Values estimated by a neural network (not calculations):

Compound  Space group  Case  Method  Remark  Result
orthorhombic MoW2V3  Cmmm  -  ML-r²SCAN  -  Drude plasma frequency 6.89 eV
triclinic BiLi2Te3  P-1  (001) slab  ML-r²SCAN  -  E_surf 0.15 J/m²
trigonal Al2ScGe2  P-3m1  -  ML-r²SCAN  -  electron-phonon resistivity at 300 K 18.4 micro-ohm cm
tetragonal FeBaSi  P4/nmm  -  ML-r²SCAN  -  estimated energy gap 0.00 eV
tetragonal MgCaO2  P4/nmm  (001) slab, from the bulk band edges  ML-HSE06  -  E_vac − E_VBM 5.16 eV
monoclinic Mo4Bi2O15  P21/c  Cl incorporated on the O sublattice (Cl(O)), growth conditions giving the lowest defect formation energy  ML-r²SCAN with HSE06 band edges  further charges may be stable  defect formation energy at mid-gap 0.47 eV
trigonal SrAs2O6  P-31m  temperature: 300  ML-r²SCAN  -  isotropic average of the lattice thermal conductivity tensor at 300 K without isotopic disorder (phonon Boltzmann equation, r2SCAN meta-GGA) 13.7 W/m·K
monoclinic Sr6SeS5  C2/m  Fe incorporated on the Sr sublattice (Fe(Sr))  ML-r²SCAN+rVV10 with HSE06 band edges  further charges may be stable  trap level Et − Ev (+/0) 1.07 eV